Estimated by a model fitted to DFT

When Lu on Hf's site next to interstitial N in monoclinic HfO2 (P21/c) is calculated with surrogate HSE06, the pair binding energy for Lu$_\text{Hf}$ (q = -1) + N$_\text{i}$ (q = +3) -> (Lu$_\text{Hf}$–N$_\text{i}$) (q = +2) (isolated defects minus complex) is 1.11 eV.
When the nitrogen–boron complex (N$_\text{Se}$–B$_\text{W}$) in 2H-WSe$_{2}$ (P6$_{3}$/mmc) is calculated with ML-predicted HSE06, the pair binding energy for B$_\text{W}$ (q = 0) + N$_\text{Se}$ (q = 0) -> (B$_\text{W}$–N$_\text{Se}$) (q = 0) (isolated defects minus complex) is -0.07 eV.